Surrogate-model predictions for possibly hypothetical materials (not simulated directly):

Calculations on Tl2SnS3 (thallium tin sulfide) [C2/m, monoclinic] with ML-r2SCAN+rVV10 (remark: without LO-TO splitting) yield a highest-frequency Γ mode without LO–TO splitting of 337 1/cm.
With ML-DFT-HSE06, we obtain for InOsO4 [P21/c] (remark: without LO-TO splitting) a highest-frequency Γ mode without LO–TO splitting of 798 1/cm.
Calculations on CuTiF6 (copper titanium fluoride) [C2/c, monoclinic] with ML-PBEsol+U (remark: without LO-TO splitting) yield a highest-frequency Γ mode without LO–TO splitting of 657 1/cm.
With ML-r2SCAN+rVV10, we obtain for Ca2SiS4 [P2_1, monoclinic] (remark: without LO-TO splitting) a highest-frequency Γ mode without LO–TO splitting of 567 1/cm.
With ML-r2SCAN+U, we obtain for In2Mn2O7 [Fd-3m] (remark: without LO-TO splitting) a highest-frequency Γ mode without LO–TO splitting of 754 1/cm.
Calculations on C5H6Cl3GeN [P2_1/c, monoclinic] with ML-r2SCAN+rVV10 (remark: without LO-TO splitting) yield a highest-frequency Γ mode without LO–TO splitting of 3357 1/cm.
Calculations on PdAl2 [Fm-3m] with ML-DFT-r2SCAN (remark: without LO-TO splitting) yield a highest-frequency Γ mode without LO–TO splitting of 275 1/cm.
With ML-DFT-r2SCAN, we obtain for ZnCaGa4S8 (zinc calcium gallium sulfide) [C2, monoclinic] (remark: without LO-TO splitting) a highest-frequency Γ mode without LO–TO splitting of 400 1/cm.